Approximate values from a learned model for materials that may not exist (not simulated directly):

| compound | theory | result |
|---|---|---|
| P-3m1 La2O3(01-11) on R-3c TeO3(01-12) | ML-r2SCAN+rVV10 with HSE06 band edges | valence band discontinuity ΔE$_{v}$ (positive if higher in La$_{2}$O$_{3}$) 2.19 eV |
| cubic Ar (111) on polar orthorhombic ZrO$_{2}$ (110), lattice match 2 | ML-r2SCAN+rVV10 with HSE06 band edges | valence band discontinuity ΔE$_{v}$ (positive if higher in Ar) -4.42 eV |
| scheelite-type SrZnF$_{4}$ (001) on trigonal Ag$_{2}$BaS$_{2}$ (0001) | ML-r2SCAN+rVV10 with HSE06 band edges | valence band discontinuity ΔE$_{v}$ (positive if higher in SrZnF$_{4}$) -4.53 eV |
| chalcopyrite AgAlTe$_{2}$ (110) on rhombohedral BiFeO$_{3}$ (11$\bar{2}$0) | ML-r2SCAN+rVV10 with HSE06 band edges | valence band discontinuity ΔE$_{v}$ (positive if higher in AgAlTe$_{2}$) 1.93 eV |